Neural-network predictions for real and hypothetical materials (not calculations):

| crystal | space group | system | functional | remark | result |
|---|---|---|---|---|---|
| K (110) bonded to litharge-type SnO (001) | - | - | ML-r²SCAN+rVV10 | this method failed a lab check | work of separation 0.24 J/m² |
| Y3Gd2O(001) | P4/nmm | - | ML-DFT (r2SCAN) | - | surface energy 0.86 J/m² |
| BiAl3S4 | Cc | interstitial Li | ML-hybrid DFT (HSE06) | further charges may be stable | transition level above valence band (+1/0) 1.73 eV |
| CuPd (110) bonded to orthorhombic perovskite-type LaInO3 (001) | - | - | ML-r²SCAN+rVV10 | this method failed a lab check | work of separation 1.60 J/m² |
| film of Nb (100) on PdHg (111) | - | - | ML-r²SCAN+rVV10 | this method failed a lab check | work of separation 3.35 J/m² |
| BaCa2Zn6 | P6/mmm | - | ML-DFT (r2SCAN) | - | predicted band gap 0.00 eV |
| La2Ti4O11 | C2/c | - | ML-DFT (r2SCAN) | without LO-TO splitting | highest zone-center phonon frequency 820 cm⁻¹ |
| HgC4N2H14Cl4 | P21/c | - | ML-r²SCAN+D4 | - | bulk modulus 18.5 GPa |
| SrMgZnCdO4 | I-42m | - | ML-hybrid DFT (HSE06) | - | electronic permittivity 3.65 |
| CrAs3O9 | P21/c | - | ML-r²SCAN+U | - | hole mass 19.2 m_e |
| tin(II) oxide (SnO) | Pmn21 | at 300 kelvin | ML-r²SCAN+rVV10 | - | isotopically pure lattice thermal conductivity 11.3 W/(m K) |
| Sr5Y2Sn2Se6S3 | P-1 | - | ML-r²SCAN+rVV10 | - | formation energy -2.00 eV per atom |